Surrogate-model predictions

We ran ML-HSE06 on arsenic at the silicon position neighboring an interstitial copper atom in 4H-SiC (remark: shallow levels aren't counted) and found that its (2+/1+) double donor level above the valence band is 2.11 eV.